Estimated by a model fitted to DFT

Within ML-estimated r2SCAN+rVV10, the cubic TaIr3(100)/fcc Au(100) interface is found to have an ideal work of separation of 4.26 J/m2.